Estimated by a model fitted to DFT

When tetragonal Nb3B2(111) deposited on cubic ScAl3(110) is calculated with ML-estimated r2SCAN+rVV10, the work of separation W_sep is 3.52 J/m². When the MoB2(01−12)/Pb(111) interface is calculated with ML-estimated r2SCAN+rVV10 (remark: this method has passed no lab check, and failed one on pairs that react), the work of separation W_sep is 1.98 J/m².